Ag$_3$Fe(GeN)$_6$ (space group P$\bar{3}$1m) / ML-r²SCAN / bulk modulus: 118 GPa
3C-SiC(110) with a Hf$_5$Si$_3$ overlayer / ML-r2SCAN with HSE06 band edges (remark: this method failed a lab check) / electron barrier: 0.5 eV
La$_3$YFe$_6$Os$_2$ (space group R$\bar{3}$m) / ML-r²SCAN / formation energy: 0.0 eV/atom
BAs(001) with an IrSi overlayer / ML-r²SCAN / interface energy: 1.3 J/m²
1L WSi$_2$N$_4$ contacted by NiSi$_2$(111) / ML-r2SCAN+rVV10 with HSE06 band edges (remark: this method failed a lab check) / electron barrier: 1.5 eV
full-Heusler Fe$_2$TiSi, V$_{Ti}$ / ML-r2SCAN with HSE06 band edges (remark: further charges may be stable) / transition level above valence band (0/-1): 0.6 eV
a-Zn$_{0.61}$Sn$_{0.3}$P$_{0.09}$O$_{1.435}$ / ML-r²SCAN (remark: a learned potential made the glass) / static dielectric constant: 13
ZrLu gate on amorphous Al$_2$O$_3$ / ML-r²SCAN (remark: a learned potential made the glass) / unrelaxed work of separation: 3.9 J/m²
largely disordered HfPt gate on amorphous HfO$_2$, with 7 interfacial O atoms per nm² / ML-r²SCAN (remark: a learned potential made the glass; this method failed a lab check) / effective work function: 3.9 eV
CsNi$_2$S$_2$ (space group I4/mmm) / ML-PBEsol / bulk modulus: 55 GPa
Ba$_3$PO$_2$N$_2$F (space group C2/c) / ML-r²SCAN / bulk modulus: 75 GPa
F-43m CdTe(110) on R-3m CuAlO2(01-12) / ML-r2SCAN+rVV10 with HSE06 band edges / valence offset (film less substrate): 0.7 eV
C$_{15}$H$_{11}$BrO$_3$S (space group P$\bar{1}$) / ML-r2SCAN+rVV10 / bulk modulus: 12 GPa
Pb(111)/orthorhombic perovskite-structured CaSnO$_3$(001) stack / ML-r2SCAN+rVV10 with HSE06 band edges / electron barrier: 0.7 eV
largely disordered Cu$_3$Pb gate on amorphous HfO$_2$ / ML-r²SCAN (remark: a learned potential made the glass) / unrelaxed work of separation: 0.5 J/m²
HgAl$_4$P$_4$Se (space group R3m), Se$_{P}$ / ML-HSE06 (remark: further charges may be stable) / transition level above valence band (+1/0): 2.0 eV
NiAl(110) on TiO2-ended SrTiO3(001) (cubic perovskite structure) / ML-r2SCAN+rVV10 (remark: this method failed a lab check) / work of separation: 1.3 J/m²
ZrSi$_3$Pd$_{20}$ (space group F$\bar{4}$3m) / ML-PBEsol / estimated band gap: 0.0 eV
Lu$_3$SrO (space group P4/mbm), (001) surface plane / ML-r²SCAN / surface energy: 0.8 J/m2
CaTi$_2$MnN$_4$ (space group P$\bar{1}$) / ML-HSE06 / estimated band gap: 1.0 eV
La2NiPt3As4 (space group P-4m2), (113) surface / ML-RPBE / adsorption energy of OH by RPBE: -0.6 eV
CeLu$_3$Zn$_{12}$P$_9$N$_3$ (space group P6$_3$/mmc) / ML-r²SCAN / static dielectric constant: 28
La$_3$Cu$_2$Ni$_7$Sn$_2$ (space group Cmm2) / ML-r²SCAN (remark: without LO-TO splitting) / highest zone-center phonon frequency: 259 cm-1
cubic LaZn(100) on top of hexagonal WC(10$\bar{1}$1) / ML-r2SCAN+rVV10 (remark: this method failed a lab check) / work of separation: 3.5 J/m²
Tb$_3$AlC$_3$ (space group Pmma), (210) surface plane / ML-r²SCAN / surface energy: 1.2 J/m2
La$_3$FeBiIr$_3$ (space group P4mm), (001) surface plane / ML-r²SCAN / surface energy: 0.5 J/m2
BaSc$_8$SnSb$_4$Te$_5$ (space group P2/m), (100) surface plane / ML-r²SCAN / surface energy: 0.4 J/m2
Be$_2$V(PO$_4$)$_2$ (space group P$\bar{3}$c1) / ML-r2SCAN+U / formation energy: -2.7 eV/atom
CuGa$_3$P$_4$ (space group I$\bar{4}$2m) / ML-r²SCAN (remark: without LO-TO splitting) / highest zone-center phonon frequency: 379 cm-1
monolayer MoSSe (Se side down) on PdTe2 / ML-r2SCAN+rVV10 with HSE06 band edges (remark: this method failed a lab check) / electron barrier: 1.1 eV
CePd2GaSi (space group P4/nmm, no. 129) / ML-r²SCAN / plasma frequency: 3.7 eV
CuBe$_2$BS$_4$ (space group Pmc2$_1$), B diffusing interstitially, ion charge: 2, path: the easiest / ML-r2SCAN+rVV10 on a learned potential's paths / migration barrier: 0.8 eV